Pd solute in Ta at 800 K was studied in ML-r2SCAN, where its ΔG$_{seg}$ (bulk → GB) equals -0.51 eV.
Within ML-r2SCAN, Cr in Ta at 600 K is found to have a ΔG$_{seg}$ (bulk → GB) of -0.62 eV.
Be solute in Cu at 500 K was studied in ML-r2SCAN, where its ΔG$_{seg}$ (bulk → GB) equals -0.41 eV.
Hf in Ta at 400 K was studied in ML-r2SCAN, where its ΔG$_{seg}$ (bulk → GB) equals -0.46 eV.
Within ML-r2SCAN, Rh solute in Al at 850 K is found to have a ΔG$_{seg}$ (bulk → GB) of -0.51 eV.
Within ML-r2SCAN, Sn solute in hcp Co at 800 K is found to have a ΔG$_{seg}$ (bulk → GB) of -0.55 eV.
Within ML-r2SCAN, Cl in Ag at 850 K is found to have a ΔG$_{seg}$ (bulk → GB) of -0.47 eV.
V in Mo at 450 K was studied in ML-r2SCAN, where its ΔG$_{seg}$ (bulk → GB) equals -0.03 eV.
Within ML-r2SCAN, S solute in Ru at 450 K is found to have a ΔG$_{seg}$ (bulk → GB) of -1.70 eV.
Within ML-r2SCAN, N solute in Ti at 600 K is found to have a ΔG$_{seg}$ (bulk → GB) of -0.06 eV.
Within ML-r2SCAN, Nb solute in Ni at 450 K is found to have a ΔG$_{seg}$ (bulk → GB) of -0.62 eV.
As solute in Ti at 750 K was studied in ML-r2SCAN, where its ΔG$_{seg}$ (bulk → GB) equals -0.46 eV.
Within ML-r2SCAN, In solute in Ag at 700 K is found to have a ΔG$_{seg}$ (bulk → GB) of -0.12 eV.
Within ML-r2SCAN, O solute in Ti at 550 K is found to have a ΔG$_{seg}$ (bulk → GB) of -0.09 eV.
Within ML-r2SCAN, Ir solute in Ru at 400 K is found to have a ΔG$_{seg}$ (bulk → GB) of -0.18 eV.
Within ML-r2SCAN, Br solute in Pd at 450 K is found to have a ΔG$_{seg}$ (bulk → GB) of -0.82 eV.